At the ML-hybrid DFT (HSE06) level, a substitutional arsenic impurity at the germanium site in germanium(IV) nitride (Ge₃N₄) [Fd-3m, no. 227] (remark: further charges may be stable) shows a transition level ε(0/+) measured from the VBM of 3.3 eV.